Machine-learning estimates, not calculations

Within ML-estimated r2SCAN+rVV10, Cu₃Sn(100) on Ir₃Si(101) is found to have an ideal work of separation (W_sep) of 3.55 J m-2.

Within ML-estimated r2SCAN+rVV10, Fe(110) on HgIn(10-14) is found to have an ideal work of separation (W_sep) of 2.48 J m-2.

HoTl(110) on WC(11-20) was studied in ML-estimated r2SCAN+rVV10, where its ideal work of separation (W_sep) equals 3.57 J m-2.

CuInSe₂(110) on Sm₂O₂Te(103) was studied in ML-estimated r2SCAN+rVV10, where its ideal work of separation (W_sep) equals 0.64 J m-2.

BiOCl(001) on YScO₃(100) was studied in ML-estimated r2SCAN+rVV10, where its ideal work of separation (W_sep) equals 0.38 J m-2.

Within ML-estimated r2SCAN+rVV10, I4/mmm TiGa3(101) on P2/c GdTaO4(010) (remark: this method failed a lab check: work of separation) is found to have an ideal work of separation (W_sep) of 1.2 J m-2.

Within ML-estimated r2SCAN+rVV10, FeSn(10-10) on SnSe(100) [Pnma] (remark: this method failed a lab check: work of separation) is found to have an ideal work of separation (W_sep) of 0.8 J m-2.

Within ML-estimated r2SCAN+rVV10, P63/mmc Ti(0001) on P-3m1 La2O2S(01-11) (remark: this method failed a lab check: work of separation) is found to have an ideal work of separation (W_sep) of 1.94 J m-2.

Within ML-estimated r2SCAN+rVV10, Ni₃C(01-12) on SrS(100) (remark: this method failed a lab check: work of separation) is found to have an ideal work of separation (W_sep) of 1.5 J m-2.

Within ML-estimated r2SCAN+rVV10, PaN(111) on VB(010) is found to have an ideal work of separation (W_sep) of 4.3 J m-2.

Co₂AlSi₂(01-11) on Ru₅Si₃(110) was studied in ML-estimated r2SCAN+rVV10, where its ideal work of separation (W_sep) equals 4.55 J m-2.

Im-3m Li(100) on Im-3m Ta(100) was studied in ML-estimated r2SCAN+rVV10, where its ideal work of separation (W_sep) equals 1.84 J m-2.